Estimated by a model fitted to DFT

When tetragonal ZrAl3 (101)/orthorhombic Pt2Ge3 (100) is calculated with ML-predicted r²SCAN+rVV10, the interface separation energy is 3.2 J/m². When P-31c Ti3O(0001) on Pnma PdGe(101) is calculated with ML-predicted r²SCAN+rVV10, the interface separation energy is 3.9 J/m². When tetragonal Nb4O5 (100)/orthorhombic Ru5Si3 (010) is calculated with ML-predicted r²SCAN+rVV10, the interface separation energy is 3.8 J/m². When δ-Ni2Si (101)/cubic YZn (100) is calculated with ML-predicted r²SCAN+rVV10, the interface separation energy is 3.5 J/m². We ran ML-predicted r²SCAN+rVV10 on cubic Ca3SnO (100)/tetragonal HgCdTe2 (001) [zincblende (100)] and found that its interface separation energy is 1.1 J/m². When C15 LuIr2 (110)/rock-salt MgO (100) is calculated with ML-predicted r²SCAN+rVV10 (remark: this method failed a lab check: work of separation), the interface separation energy is 1.3 J/m². When cubic Fe3O4 (100)/cubic GaSb (100) is calculated with ML-predicted r²SCAN+rVV10 (remark: this method failed a lab check: work of separation), the interface separation energy is 1.2 J/m². When tetragonal Nb5Ge3 (110)/orthorhombic BaPbO3 (001) is calculated with ML-predicted r²SCAN+rVV10 (remark: this method failed a lab check: work of separation), the interface separation energy is 4.6 J/m². When trigonal Ni2In3 (10-10)/orthorhombic GeS (100) is calculated with ML-predicted r²SCAN+rVV10 (remark: this method failed a lab check: work of separation), the interface separation energy is 1.1 J/m². When tetragonal VNi3 (001)/scheelite-type ZrGeO4 (001) is calculated with ML-predicted r²SCAN+rVV10 (remark: this method failed a lab check: work of separation), the interface separation energy is 2.8 J/m². We ran ML-predicted r²SCAN+rVV10 on hcp Er (0001)/hexagonal Re (0001) and found that its interface separation energy is 4 J/m². When orthorhombic Ge2ON2 (110)/rhombohedral CdCN2 (01-12) is calculated with ML-predicted r²SCAN+rVV10, the interface separation energy is 1.3 J/m². We ran ML-predicted r²SCAN+rVV10 on Cu(001) on TiSi2(001) (C49 structure) (remark: this method has passed no lab check, and failed one on pairs that react) and found that its work of interfacial separation per unit area is 3 J/m². We ran ML-predicted r²SCAN+rVV10 on cubic FeRh (110)/cubic CaSe (100) (remark: this method failed a lab check: work of separation) and found that its interface separation energy is 1.4 J/m². When Fm-3m KCl(110) on P21/c As2Se3(010) is calculated with ML-predicted r²SCAN+rVV10, the interface separation energy is 0.3 J/m². When Fm-3m TaC(100) on C2/m Ni3Sn4(100) is calculated with ML-predicted r²SCAN+rVV10, the interface separation energy is 2.7 J/m². We ran ML-predicted r²SCAN+rVV10 on cubic YH2 (111)/body-centered tetragonal In (001) and found that its interface separation energy is 1.3 J/m². We ran ML-predicted r²SCAN+rVV10 on monoclinic TiS3 (001)/tetragonal SnO2 (101) and found that its interface separation energy is 0.4 J/m². When I4/mcm Hf2Si(211) on R-3m Bi(01-12) is calculated with ML-predicted r²SCAN+rVV10, the interface separation energy is 1.9 J/m². We ran ML-predicted r²SCAN+rVV10 on M-LiTa3O8 (110)/cubic PbS (110) and found that its interface separation energy is 0.5 J/m². When orthorhombic PdGe (101)/orthorhombic Cu3Sn (021) is calculated with ML-predicted r²SCAN+rVV10, the interface separation energy is 2.3 J/m². When cubic RuAl (100)/trigonal PtSe2 (0001) is calculated with ML-predicted r²SCAN+rVV10, the interface separation energy is 2.5 J/m². When P4/nmm ThOS(001) on C2/m PaOBr3(10-1) is calculated with ML-predicted r²SCAN+rVV10, the interface separation energy is 0.3 J/m². We ran ML-predicted r²SCAN+rVV10 on Pm-3m HoHg(111) on P63/mmc Dy(10-10) and found that its interface separation energy is 2.3 J/m². We ran ML-predicted r²SCAN+rVV10 on CsCl-type PrCd (111)/AlB2-type YSi2 (10-11) and found that its interface separation energy is 2 J/m². We ran ML-predicted r²SCAN+rVV10 on fcc Cu (111)/hexagonal BaAgP (10-10) (remark: this method failed a lab check: work of separation) and found that its interface separation energy is 1.2 J/m². When Cmcm NbB(001) on Pnma Pt2Ge3(100) is calculated with ML-predicted r²SCAN+rVV10, the interface separation energy is 3.4 J/m². We ran ML-predicted r²SCAN+rVV10 on cubic LaMg (100)/L12 NbRh3 (111) and found that its interface separation energy is 3.3 J/m². When pyrochlore Bi2Ru2O7 (100)/rhombohedral IrF3 (10-14) is calculated with ML-predicted r²SCAN+rVV10 (remark: this method failed a lab check: work of separation), the interface separation energy is 2.1 J/m². We ran ML-predicted r²SCAN+rVV10 on hexagonal SrPd5 (10-10)/rhombohedral FeBO3 (10-11) (remark: this method failed a lab check: work of separation) and found that its interface separation energy is 2 J/m². When tetragonal CaHCl (001)/cubic K2Pt (111) is calculated with ML-predicted r²SCAN+rVV10, the interface separation energy is 0.2 J/m². We ran ML-predicted r²SCAN+rVV10 on R-3c Ga2O3(01-12) on Pnna SnWO4(010) and found that its interface separation energy is 0.8 J/m².